# Estimates from a network trained on simulations for known or invented materials (not simulated directly)

We ran ML-DFT-r2SCAN on Rh1 Sc1 Ti1 [P-6m2, #187] and found that its electrical resistivity at 300 K is 68 micro-ohm cm.

We ran an ML model of the study of adsorption in HSE06+D4 (starting from r2SCAN's structures) on a (1 1 1) slab of Ir7 Si1 [Fm-3m, #225] and found that its HSE06-D4 adsorption energy of OH is -0.1 eV.

When amorphous 68.4HfO2·28ZrO2·3.6Ta2O5 is calculated with ML-r2SCAN+rVV10 (remark: a learned potential made the glass), the formation energy relative to the pure elements is -3.7 eV/atom.

We ran ML-DFT-r2SCAN on Ba9 In1 Zr2 [P4/mmm, #123] and found that its G-modulus is 8 GPa.

When Al5BiP4 [P21] is calculated with ML-DFT-r2SCAN, the bulk modulus K is 78 GPa.

We ran ML-r2SCAN+rVV10 on amorphous Si56As44 (remark: a learned potential made the glass) and found that its elastic modulus is 66 GPa.

When Ca2 Cu1 Pd1 [P-3, #147] is calculated with ML-r2SCAN+rVV10, the free-carrier plasma frequency is 3.9 eV.

When amorphous 78.4SiO2·10.8Y2O3·8TiO2·2.8Al2O3 is calculated with an ML model of a learned potential, the mass density (ρ) is 2.8 g/cc.

When BaZn2Si2O7 [Cmcm] is calculated with ML-DFT-HSE06, the ε_∞ is 2.8.

When amorphous Si74In17Hf9 oxide is calculated with ML-r2SCAN with HSE06's shift (remark: a learned potential made the glass; this method failed a lab check), the predicted optical band gap E_g from the Tauc plot is 5.0 eV.

When monolayer Sb2Te3 on WSi2(110) is calculated with ML-r2SCAN+rVV10, the unrelaxed work of separation W_sep is 1.4 J m-2.

When Al4 Fe6 Ga2 La7 Sn1 [Pmmm, #47] is calculated with ML-DFT-r2SCAN, the G-modulus is 31 GPa.